Properties predicted by machine learning for possibly hypothetical materials.

ML-DD-RSH-CAM run on orthorhombic BaHgSe2 (No. 26), Ba-site La (LaBa) (remark: further charges may be stable) finished: donor level (+/0) above E_v = 1.82 eV
ML-r²SCAN with HSE06 band edges run on trigonal thallous nitrate (TlNO3) (No. 144), vacant N site (VN) (remark: further charges may be stable) finished: donor level (+/0) above E_v = 1.46 eV
ML-hybrid DFT (HSE06) run on BaCN2 (R-3m), N vacancy (remark: further charges may be stable) finished: donor level (+/0) above E_v = 3.45 eV
ML-DD-RSH-CAM run on AgMg2GaTe4 (I-4), Ag on Mg's site (remark: further charges may be stable) finished: donor level (+/0) above E_v = 0.13 eV